(100)-oriented Ba7MgO24W4Zn4 surface (I-4m2, #119) by ML-r2SCAN meta-GGA → surface energy γ 1.03 J/m^2
BaPd2Sc2Y3 (R3m, #160) by ML-r2SCAN+rVV10 → B0 38.9 GPa